# Properties predicted by machine learning for materials that may not exist

Calculations on β-Al0.75In0.5Ga0.75O3/β-AlIn0.5Ga0.5O3 grown on β-Al0.5Ga1.5O3(−201) with an ML model of a dielectric-dependent hybrid + spin-orbit coupling (remark: this method failed a lab check) yield an electron barrier from the first layer into the second of 0.09 eV.

With ML-hybrid DFT (HSE06), we obtain for amorphous Sb84Sr11La5 oxide (remark: a learned potential made the glass) an estimated gap with tail states of 3.61 eV.

With ML-r2SCAN+rVV10 with HSE06 band edges, we obtain for a film of Xe (111) on SrTiO3 (100), coincidence cell 2 a valence offset (film less substrate) of -1.28 eV.

Calculations on a PbRu electrode on amorphous HfO2 with ML-DFT (r2SCAN) (remark: a learned potential made the glass; this method failed a lab check) yield an effective work function of 4.19 eV.

Calculations on amorphous titanium-silicon-nitrogen (41 at.% Ti, 18 at.% Si and 41 at.% N) with ML-DFT (r2SCAN) (remark: a learned potential made the glass; the modulus is about 15% above a fully relaxed glass's) yield a Young's modulus of 193 GPa.

With ML-r2SCAN+rVV10, we obtain for LiHgCl3 [No. 36] a mean electron mass of 0.53 m_e.

With ML-DFT (r2SCAN), we obtain for Li6Be4Al7B15O40 [No. 2] an electronic permittivity of 2.62.

With an ML model of a dielectric-dependent hybrid + spin-orbit coupling, we obtain for LaAl0.5Sc0.5O3/PbTiO3 on Ba0.5Sr0.5Zr0.75Sn0.25O3(001) (remark: this method failed a lab check) a hole barrier from the first layer into the second of -1.02 eV.